These calculated values have been blurred a little, so none is exact

- monoclinic ZrO2, first-neighbour pair formed by an extra F atom between lattice sites and C on the O sublattice: approximate HSE06 (remark: C_O–F_i(-1) can rearrange into a lower defect; the host may rearrange around C_O–F_i(-1); C_O–F_i can rearrange into a lower defect) thermodynamic -1/-3 level above the valence band 3.89 eV
- 4H-SiC, P on Si's site next to a vacancy of Si: approximate HSE06 (remark: P_Si–v_Si can rearrange into a lower defect) E(-1/-2) − E_VBM 2.31 eV
- Hf0.5Zr0.5O2 in hafnia's polar orthorhombic form, with Hf and Zr in alternate (001) planes, Sc at a Hf site beside Al substituting for Hf: approximate HSE06 (remark: the host may rearrange around Al_Hf–Sc_Hf(+1); the host may rearrange around Al_Hf–Sc_Hf(0)) +1/0 thermodynamic level (from VBM) 0.7 eV
- ferroelectric orthorhombic HfO2, Zr atom occupying a Hf site beside Sc in place of one Hf atom: approximate HSE06 thermodynamic 0/-1 level above the valence band 0.33 eV